Machine-learning estimates for real and hypothetical materials (not simulated directly).

| Formula | Theory | Remark | Modulus of elasticity in tension [GPa] |
|---|---|---|---|
| amorphous As11P8Se81 | ML-r2SCAN+rVV10 | a learned potential made the glass | 13.1 |
| amorphous Ge18Sb6Te76 | ML-r2SCAN+rVV10 | a learned potential made the glass | 20.0 |